Estimated by a model fitted to DFT

Calculations on Cd(10-10)/rhombohedral InSe(0001) with ML-r2SCAN+rVV10 (remark: this method failed a lab check: work of separation) yield a work of interfacial separation of 0.33 J m-2.
With ML-r2SCAN+rVV10, we obtain for R-3m RbHoSe2(10-14) on R3m GeTe(11-20) a work of interfacial separation of 0.46 J m-2.
Calculations on VTc(110)/KYS2(10-14) with ML-r2SCAN+rVV10 (remark: this method failed a lab check: work of separation) yield a work of interfacial separation of 1.31 J m-2.
With ML-r2SCAN+rVV10, we obtain for V2AlC(10-10)/LaCu2(10-10) a work of interfacial separation of 2.3 J m-2.
Calculations on Ni2Si(001)/RuAl(100) with ML-r2SCAN+rVV10 yield a work of interfacial separation of 5.21 J m-2.
Calculations on YCu5(10-10)/IrO2(100) with ML-r2SCAN+rVV10 yield a work of interfacial separation of 4.26 J m-2.
Calculations on P4/mmm PdHg(101) on Ccce AuSn4(110) with ML-r2SCAN+rVV10 yield a work of interfacial separation of 1.52 J m-2.
With ML-r2SCAN+rVV10, we obtain for P6/mmm MgB2(10-11) on P212121 BaGeO3(001) (remark: this method failed a lab check: work of separation) a work of interfacial separation of 0.98 J m-2.
With ML-r2SCAN+rVV10, we obtain for ZrW2(100)/Li2Se(111) (remark: this method failed a lab check: work of separation) a work of interfacial separation of 1.5 J m-2.
With ML-r2SCAN+rVV10, we obtain for Cmcm HfSi2(010) on P6/mmm YCu5(0001) a work of interfacial separation of 3.48 J m-2.
With ML-r2SCAN+rVV10, we obtain for Fm-3m Rh(100) on I4/mmm TiGa3(112) a work of interfacial separation of 4.9 J m-2.
With ML-r2SCAN+rVV10, we obtain for P-6m2 WN(0001) on Cmcm ZrGe2(001) a work of interfacial separation of 4.24 J m-2.
With ML-r2SCAN+rVV10, we obtain for NbAs(001)/LuRh2(100) a work of interfacial separation of 4.05 J m-2.
Calculations on YGe3(021)/Mo(111) with ML-r2SCAN+rVV10 yield a work of interfacial separation of 3.6 J m-2.
With ML-r2SCAN+rVV10, we obtain for α-W(100)/Ca2Pt3O8(0001) (remark: this method failed a lab check: work of separation) a work of interfacial separation of 3.89 J m-2.
With ML-r2SCAN+rVV10, we obtain for Ag3PO4(110)/PbS(110) a work of interfacial separation of 1.03 J m-2.
Calculations on HfO2(010) [Pbca]/Zr3GeO8(001) with ML-r2SCAN+rVV10 yield a work of interfacial separation of 3.38 J m-2.
Calculations on Sb2Se3(100)/rhombohedral BaTiO3(11-20) with ML-r2SCAN+rVV10 yield a work of interfacial separation of 0.53 J m-2.
Calculations on Ni3C(11-23)/ZrSi2(021) with ML-r2SCAN+rVV10 yield a work of interfacial separation of 4.06 J m-2.
Calculations on CuZn(110) on GaPO4(01−12) with ML-r2SCAN+rVV10 (remark: this method failed a lab check: a work of adhesion's change between two substrates) yield a work of separation (WoS) of 0.81 J m-2.
With ML-r2SCAN+rVV10, we obtain for AlSb(110)/BaZrN2(001) a work of interfacial separation of 0.64 J m-2.
Calculations on ZnPdF6(0001)/cubic C(111) with ML-r2SCAN+rVV10 yield a work of interfacial separation of 1.72 J m-2.
With ML-r2SCAN+rVV10, we obtain for Pm-3m TiTc(110) on C2/m Ga2O3(100) (remark: this method failed a lab check: work of separation) a work of interfacial separation of 1.51 J m-2.
With ML-r2SCAN+rVV10, we obtain for Ba2MgWO6(110)/ThO2(110) a work of interfacial separation of 1.12 J m-2.